{"formula": "hexagonal WB2S4", "sg": "P-6", "xc": "ML-DFT (r2SCAN)", "formation enthalpy [eV atom⁻¹]": -0.66}
{"formula": "monoclinic CaY2PtO6", "sg": "P21/c", "xc": "ML-DFT (r2SCAN)", "remark": "without LO-TO splitting", "highest optical phonon frequency at Γ [1/cm]": 648}
{"formula": "amorphous Si96Al4 oxynitride with 60% N", "xc": "ML-DFT (r2SCAN)", "remark": "a learned potential made the glass", "static k value": 6.88}
{"formula": "cubic NbCrMnGa", "sg": "F-43m", "case": "(110) surface", "xc": "ML-DFT (r2SCAN)", "surface formation energy [J/m²]": 2.27}
{"formula": "SnS2 monolayer contacted by Co(10-10)", "xc": "ML-r2SCAN+rVV10 with HSE06 band edges", "remark": "this method failed a lab check", "n-type SBH [eV]": 0.72}
{"formula": "aluminum silicon zirconium oxynitride glass (Si/(Al+Si+Zr) = 0.41, Zr/(Al+Si+Zr) = 0.16, N/(N+O) = 0.55)", "xc": "ML-r2SCAN+rVV10", "remark": "a learned potential made the glass", "energy of formation ΔEf [eV atom⁻¹]": -2.08}
{"formula": "CsCl-type RbCl", "case": "(110) surface", "xc": "ML-DFT (r2SCAN)", "ionisation energy [eV]": 5.89}
{"formula": "tetragonal Te5AgSi", "sg": "P4/mmm", "case": "(100) surface", "xc": "ML-DFT (r2SCAN)", "surface formation energy [J/m²]": 0.20}